- Pm-3m TbMg(100) on R-3m B6As(10-11): ML-r2SCAN+rVV10 with HSE06 band edges (remark: this method failed a lab check; 4f levels left out) n-type Schottky barrier height 1.1 eV
- monoclinic copper indium gallium sulfide (Cu3In2GaS6) [No. 5], Ga-on-In antisite defect, in the growth that favours it most: ML-r2SCAN with HSE06 band edges (remark: further charges may be stable) formation energy (EF = Eg/2) 0.0 eV
- hexagonal scandium niobium sulfide (Sc2Nb3S6) [No. 193]: ML-DFT (r2SCAN) ωp 1.8 eV
- orthorhombic NH4P4F13 [No. 38]: ML-DFT (r2SCAN) predicted VBM–CBM gap 7.0 eV
- rhombohedral nickel platinum fluoride (NiPtF6) [No. 148], S-for-F substitution, in the growth that favours it most: ML-r2SCAN with HSE06 band edges (remark: further charges may be stable) formation energy (EF = Eg/2) 3.6 eV
- monoclinic Sr4PtZn3 intermetallic [No. 12]: ML-DFT (r2SCAN) shear modulus μ 12 GPa
- TiRe on CdSe(0001): ML-DFT (r2SCAN) areal energy density of the interface 0.1 J/m^2
- crystalline HfMoC2 on amorphous HfO2: ML-DFT (r2SCAN) (remark: a learned potential made the glass) unrelaxed interfacial separation energy per unit area 2.0 J/m^2
- BaSi(TaO4)2 [C2/m], K on Ba's site, in the growth that favours it most: ML-r2SCAN with HSE06 band edges (remark: further charges may be stable) formation energy (EF = Eg/2) 0.0 eV
- rhombohedral CsPF6 [No. 166]: ML-DFT (r2SCAN) static εr 4.4
- Sb2PTe2 homobilayer: ML-r2SCAN+rVV10 (remark: this method failed a lab check) W_sep 0.35 J/m^2
- Ba9Mg9Pt9Rh10 [C2/m]: ML-DFT (r2SCAN) ωp 2.1 eV
- orthorhombic copper palladium telluride (CuPd4Te) [No. 65], (041)-oriented surface: ML-DFT (r2SCAN) surface energy 1.0 J/m^2
- amorphous Co–B–C (48 at.% Co, 42 at.% B and 10 at.% C): ML-DFT (r2SCAN) (remark: a learned potential made the glass) formation energy per atom 0.1 eV/atom
- Lu2CCl2 homobilayer: ML-r2SCAN+rVV10 (remark: this method failed a lab check) W_sep 0.24 J/m^2
- Mg2C [Fm-3m], Si on C's site: ML-DD-RSH-CAM (remark: further charges may be stable) (+1/0) thermodynamic transition level above the valence band edge 0.2 eV
- Cu2Co3PdSe8 [R3m]: ML-r2SCAN+rVV10 ωp 2.6 eV
- orthorhombic LiCa3In intermetallic [No. 63]: ML-DFT (r2SCAN) incompressibility 24 GPa
- hexagonal titanium magnesium nitride (Ti6MgN3) [No. 194]: ML-DFT (r2SCAN) predicted VBM–CBM gap 0.0 eV
- monoclinic LiHTeO4 [No. 7]: ML-hybrid DFT (HSE06) predicted VBM–CBM gap 4.3 eV
- trigonal zinc zirconium nitride (ZnZrN2) [No. 156], vanadium-for-Zr substitution: ML-DD-RSH-CAM (remark: further charges may be stable) (+1/0) thermodynamic transition level above the valence band edge 1.1 eV
- orthorhombic Y2NiIr intermetallic [No. 38], (111)-oriented surface: ML-DFT (r2SCAN) workfunction 3.5 eV
- Pnma Sb2S3(100) on P-4m2 AlInAs2(100) [zincblende (110)]: ML-r2SCAN+rVV10 with HSE06 band edges valence band offset ΔEv (positive if lower in AlInAs2) -1.0 eV
- amorphous SiAlPOx (Si:Al:P = 76:17:7): ML-r2SCAN with HSE06's shift (remark: a learned potential made the glass; this method failed a lab check) predicted optical gap E_opt from Tauc extrapolation 7.2 eV
- MgS0.125Se0.875/Zn0.25Mg0.75Se on GaAs(110): ML-HSE06 + spin-orbit coupling (remark: this method failed a lab check) conduction band offset ΔEc (positive if lower in MgS0.125Se0.875) -0.1 eV
- amorphous Fe–Co–Y–Ga (49 at.% Fe, 25 at.% Co, 16 at.% Y and 10 at.% Ga): ML-DFT (r2SCAN) (remark: a learned potential made the glass) density (d) 7.0 g/cm3
- FrK3Tl2Br6 [P2/m]: ML-r2SCAN+rVV10 electron effective mass m* 0.6 mₑ
- amorphous LaPOx (La:P = 81:19): ML-DFT (r2SCAN) (remark: a learned potential made the glass) zero-frequency dielectric constant 22
- triclinic Rh7PdSc8 intermetallic [No. 2], Rh_Pd + Pd_Rh antisite pair, charge: 0: ML-DFT (r2SCAN) defect formation energy E_form of a closely spaced antisite pair -0.1 eV
- rhombohedral Ti10Mn3Re2Sb15Au15 [No. 166]: ML-DFT (r2SCAN) shear modulus μ 35 GPa
- SrBi2O4(100) (C2/m)/Cs2PtC2(10-10) (P-3m1): ML-r2SCAN+rVV10 with HSE06 band edges valence band offset ΔEv (positive if lower in Cs2PtC2) -2.6 eV
- cubic Zr3Ni3Bi4 intermetallic [No. 220], Zr vacancy (V_Zr) diffusion, ion charge: 2, path: the easiest: ML-HSE06 on a learned potential's paths barrier height for migration 2.2 eV